orthorhombic Ga3GeSb2 [Cmcm] was studied in ML-r2SCAN (remark: probably metallic, and in good metals electrons carry most of the heat), where its minimum lattice thermal conductivity equals 0.545 W/m·K.
Y9ZnCr6AgPd6 [C2221] was studied in ML-r2SCAN (remark: probably metallic, and in good metals electrons carry most of the heat), where its minimum lattice thermal conductivity equals 0.635 W/m·K.
Within ML-r2SCAN, orthorhombic Ba2In4IrNi [Amm2] (remark: probably metallic, and in good metals electrons carry most of the heat) is found to have a minimum lattice thermal conductivity of 0.437 W/m·K.
orthorhombic BiMgSbSr2 [Cmc2_1] was studied in ML-r2SCAN+rVV10, where its minimum lattice thermal conductivity equals 0.392 W/m·K.
tetragonal As4Ga3PdSr2 [P-4m2] was studied in ML-r2SCAN (remark: probably metallic, and in good metals electrons carry most of the heat), where its minimum lattice thermal conductivity equals 0.546 W/m·K.
Within ML-r2SCAN+rVV10, triclinic BrTe2 [P-1] is found to have a minimum lattice thermal conductivity of 0.259 W/m·K.
Within ML-r2SCAN+U, monoclinic CeNi2O6Ta [C2/m] is found to have a minimum lattice thermal conductivity of 1.27 W/m·K.
Within ML-r2SCAN, tetragonal AuTi2Zn [P4/mmm] (remark: probably metallic, and in good metals electrons carry most of the heat) is found to have a minimum lattice thermal conductivity of 0.85 W/m·K.
Within ML-r2SCAN, tetragonal B22Co2Fe2Hf3 [P4/m] (remark: probably metallic, and in good metals electrons carry most of the heat) is found to have a minimum lattice thermal conductivity of 2.40 W/m·K.
orthorhombic PdSmSn [Pnma] was studied in ML-r2SCAN (remark: probably metallic, and in good metals electrons carry most of the heat), where its minimum lattice thermal conductivity equals 0.566 W/m·K.
trigonal Fe8Nb3Ta [P3m1] was studied in ML-r2SCAN (remark: probably metallic, and in good metals electrons carry most of the heat), where its minimum lattice thermal conductivity equals 1.19 W/m·K.
hexagonal AsNaPZr [P6_3mc] was studied in ML-r2SCAN (remark: probably metallic, and in good metals electrons carry most of the heat), where its minimum lattice thermal conductivity equals 0.763 W/m·K.
Within ML-r2SCAN, hexagonal Co2CrMg3 [P-62m] (remark: probably metallic, and in good metals electrons carry most of the heat) is found to have a minimum lattice thermal conductivity of 1.02 W/m·K.
Within ML-r2SCAN+U, FeScTeS6 [P42nm] is found to have a minimum lattice thermal conductivity of 0.749 W/m·K.
triclinic Ba12CaInMgPt [P-1] was studied in ML-r2SCAN (remark: probably metallic, and in good metals electrons carry most of the heat), where its minimum lattice thermal conductivity equals 0.200 W/m·K.
hexagonal KPrS2 [P6_3/mmc] was studied in ML-r2SCAN+rVV10, where its minimum lattice thermal conductivity equals 0.604 W/m·K.
Within ML-r2SCAN, monoclinic Ba4I2PtPu [C2/c] (remark: probably metallic, and in good metals electrons carry most of the heat) is found to have a minimum lattice thermal conductivity of 0.241 W/m·K.
Within ML-r2SCAN, tetragonal Al2Co8EuZn [P4/mmm] (remark: probably metallic, and in good metals electrons carry most of the heat) is found to have a minimum lattice thermal conductivity of 1.01 W/m·K.
Within ML-r2SCAN, hexagonal Pt2ScSr [P6_222] (remark: probably metallic, and in good metals electrons carry most of the heat) is found to have a minimum lattice thermal conductivity of 0.503 W/m·K.
Within ML-r2SCAN, Ag3Ir7 [C2/m] (remark: probably metallic, and in good metals electrons carry most of the heat) is found to have a minimum lattice thermal conductivity of 0.85 W/m·K.
hexagonal DyHg2 [P6/mmm] was studied in ML-r2SCAN (remark: probably metallic, and in good metals electrons carry most of the heat), where its minimum lattice thermal conductivity equals 0.416 W/m·K.
cubic EuGa2 [Fd-3m] was studied in ML-r2SCAN (remark: probably metallic, and in good metals electrons carry most of the heat), where its minimum lattice thermal conductivity equals 0.608 W/m·K.
Within ML-r2SCAN, tetragonal LaLi2Pt3 [P4/mmm] (remark: probably metallic, and in good metals electrons carry most of the heat) is found to have a minimum lattice thermal conductivity of 0.577 W/m·K.
Within ML-r2SCAN, rhombohedral Ba8HgLa6 [R-3] (remark: probably metallic, and in good metals electrons carry most of the heat) is found to have a minimum lattice thermal conductivity of 0.200 W/m·K.